Output of a DFT surrogate for possibly hypothetical materials (not simulated directly).

1. single-layer SnSe<sub>2</sub>/MoSi<sub>2</sub>(110) interface: ML-r2SCAN+rVV10 with HSE06 band edges (remark: this method failed a lab check) electron barrier 0.10 eV
2. single-layer ZrNCl/Cu(111) interface: ML-r2SCAN+rVV10 with HSE06 band edges (remark: this method failed a lab check) electron barrier 0.20 eV
3. single-layer WSSe (S side down)/Rh(110) interface: ML-r2SCAN+rVV10 with HSE06 band edges (remark: this method failed a lab check) electron barrier 0.77 eV
4. single-layer antimonene/Au(110) interface: ML-r2SCAN+rVV10 with HSE06 band edges (remark: this method failed a lab check) electron barrier 0.73 eV
5. single-layer α-In<sub>2</sub>Se<sub>3</sub> (octahedral In down)/W(110) interface: ML-r2SCAN+rVV10 with HSE06 band edges (remark: this method failed a lab check) electron barrier 0.22 eV
6. single-layer ZrS<sub>3</sub>/Sc(0001) interface: ML-r2SCAN+rVV10 with HSE06 band edges (remark: this method failed a lab check) electron barrier -0.07 eV
7. single-layer GaTe/NiTe<sub>2</sub> interface: ML-r2SCAN+rVV10 with HSE06 band edges (remark: this method failed a lab check) electron barrier 0.92 eV
8. single-layer PtS<sub>2</sub>/ZrTe<sub>2</sub> interface: ML-r2SCAN+rVV10 with HSE06 band edges (remark: this method failed a lab check) electron barrier 0.79 eV
9. single-layer Bi<sub>2</sub>Te<sub>3</sub>/Ni(100) interface: ML-r2SCAN+rVV10 with HSE06 band edges (remark: this method failed a lab check) electron barrier -0.61 eV
10. monolayer HfSe2 on Ni(100): ML-r2SCAN+rVV10 with HSE06 band edges (remark: this method failed a lab check) electron barrier 0.25 eV
11. single-layer Bi<sub>2</sub>Te<sub>3</sub>/TaSe<sub>2</sub> interface: ML-r2SCAN+rVV10 with HSE06 band edges (remark: this method failed a lab check) electron barrier 0.32 eV
12. single-layer GaS/Mo(111) interface: ML-r2SCAN+rVV10 with HSE06 band edges (remark: this method failed a lab check) electron barrier 1.00 eV
13. monolayer PbI2 on RuO2(110): ML-r2SCAN+rVV10 with HSE06 band edges (remark: this method failed a lab check) electron barrier 1.17 eV
14. single-layer InSe/TaN(110) interface: ML-r2SCAN+rVV10 with HSE06 band edges (remark: this method failed a lab check) electron barrier 0.99 eV
15. single-layer antimonene/Ag(111) interface: ML-r2SCAN+rVV10 with HSE06 band edges (remark: this method failed a lab check) electron barrier 0.59 eV
16. single-layer PtSe<sub>2</sub>/VN(100) interface: ML-r2SCAN+rVV10 with HSE06 band edges (remark: this method failed a lab check) electron barrier 0.52 eV
17. monolayer GaTe on CuZn(110): ML-r2SCAN+rVV10 with HSE06 band edges (remark: this method failed a lab check) electron barrier 0.58 eV
18. single-layer SnSe<sub>2</sub>/Hf(0001) interface: ML-r2SCAN+rVV10 with HSE06 band edges (remark: this method failed a lab check) electron barrier 0.60 eV
19. single-layer ZrNCl/Pt(111) interface: ML-r2SCAN+rVV10 with HSE06 band edges (remark: this method failed a lab check) electron barrier 0.64 eV
20. single-layer BiOI/Tl(10-10) interface: ML-r2SCAN+rVV10 with HSE06 band edges (remark: this method failed a lab check) electron barrier -0.54 eV
21. single-layer MoSSe (Se side down)/Pb(111) interface: ML-r2SCAN+rVV10 with HSE06 band edges (remark: this method failed a lab check) electron barrier 0.60 eV
22. single-layer GeS/RuO<sub>2</sub>(110) interface: ML-r2SCAN+rVV10 with HSE06 band edges (remark: this method failed a lab check) electron barrier 1.50 eV
23. single-layer h-BN/Fe(110) interface: ML-r2SCAN+rVV10 with HSE06 band edges (remark: this method failed a lab check) electron barrier 2.20 eV
24. monolayer WSSe (Se side down) on Zn(0001): ML-r2SCAN+rVV10 with HSE06 band edges (remark: this method failed a lab check) electron barrier 0.84 eV
25. single-layer antimonene/ZrN(100) interface: ML-r2SCAN+rVV10 with HSE06 band edges (remark: this method failed a lab check) electron barrier 0.52 eV
26. single-layer arsenene/Ni(111) interface: ML-r2SCAN+rVV10 with HSE06 band edges (remark: this method failed a lab check) electron barrier 0.86 eV
27. single-layer GaSe/PdBi<sub>2</sub> interface: ML-r2SCAN+rVV10 with HSE06 band edges (remark: this method failed a lab check) electron barrier 0.51 eV
28. single-layer SnO/Cu(110) interface: ML-r2SCAN+rVV10 with HSE06 band edges (remark: this method failed a lab check) electron barrier 1.64 eV
29. monolayer PtSe2 on Cr(100): ML-r2SCAN+rVV10 with HSE06 band edges (remark: this method failed a lab check) electron barrier 1.59 eV
30. single-layer GeSe/Ru(10-11) interface: ML-r2SCAN+rVV10 with HSE06 band edges (remark: this method failed a lab check) electron barrier 0.75 eV
31. monolayer WSe2 on Au(111): ML-r2SCAN+rVV10 with HSE06 band edges (remark: this method failed a lab check) electron barrier 0.93 eV
32. single-layer ZrNCl/VSe<sub>2</sub> interface: ML-r2SCAN+rVV10 with HSE06 band edges (remark: this method failed a lab check) electron barrier 0.60 eV